Estimated by a model fitted to DFT

compound; method; remark; work of separation [J/m²]
Fm-3m Co2MnGe(110) on P4mm PbTiO3(210); estimated r2SCAN+rVV10; this method failed a lab check: work of separation; 1.67
P63/mmc Pt2B(0001) on P4/mmm PdHg(101); estimated r2SCAN+rVV10; -; 3.06
Pm-3m MgPd(110) on P4/mmm TiAl(101); estimated r2SCAN+rVV10; -; 2.79
Y(0001) on Ti-ended Ti2SC(0001) (211 MAX structure); estimated r2SCAN+rVV10; this method has passed no lab check, and failed one on pairs that react; 2.91
hexagonal NiSb(10-11)/cubic Li2O(111) junction; estimated r2SCAN+rVV10; this method failed a lab check: work of separation; 0.91
Pt(111) on ZnTiO3(0001) (ilmenite structure); estimated r2SCAN+rVV10; this method failed a lab check: a work of adhesion's change between two substrates; 1.18
tetragonal Nb4N5(001)/tetragonal V5Si3(100) junction; estimated r2SCAN+rVV10; -; 3.42
orthorhombic YGe3(010)/monoclinic Pt3Si(11-1) junction; estimated r2SCAN+rVV10; -; 3.17
hexagonal SrAg5(10-10)/tetragonal YSi2(103) junction; estimated r2SCAN+rVV10; -; 1.47
cubic Mo3Si(110)/cubic Li3NbO4(110) junction; estimated r2SCAN+rVV10; this method failed a lab check: work of separation; 1.63
I41/amd WB(001) on Fm-3m Th(100); estimated r2SCAN+rVV10; -; 3.59
orthorhombic PtGe2(010)/tetragonal Mo2B(101) junction; estimated r2SCAN+rVV10; -; 3.34
hexagonal Si3N4(10-10)/tetragonal CaHCl(001) junction; estimated r2SCAN+rVV10; -; 0.44
trigonal Sb2Te(0001)/rhombohedral CaCN2(01-12) junction; estimated r2SCAN+rVV10; this method failed a lab check: work of separation; 0.29
tetragonal Mo2N(100)/tetragonal Mo3B2(110) junction; estimated r2SCAN+rVV10; -; 4.61
Fm-3m Pt(100) on Fm-3m Rh(111); estimated r2SCAN+rVV10; -; 4.51
cubic Ca(111)/cubic Rh2P(111) junction; estimated r2SCAN+rVV10; -; 2.89
orthorhombic DyCl3(010)/trigonal BaMg2Sb2(10-11) junction; estimated r2SCAN+rVV10; -; 0.35
Ni(001) on Nb2C(01−12) (anti-CdI2 structure); estimated r2SCAN+rVV10; this method has passed no lab check, and failed one on pairs that react; 4.03
cubic Ti3InN(111)/cubic ZnFe2O4(111) junction; estimated r2SCAN+rVV10; this method failed a lab check: work of separation; 3.12
hexagonal MgB2(10-10)/orthorhombic Ti3B4(001) junction; estimated r2SCAN+rVV10; -; 5.06
hexagonal Nd(0001)/cubic YPtSb(110) junction; estimated r2SCAN+rVV10; this method failed a lab check: work of separation; 2.09
hexagonal ZrNi3(10-11)/trigonal MgAl2C2(10-11) junction; estimated r2SCAN+rVV10; this method failed a lab check: work of separation; 3.24
tetragonal BaNb4O6(100)/orthorhombic Cr3C2(101) junction; estimated r2SCAN+rVV10; -; 3.56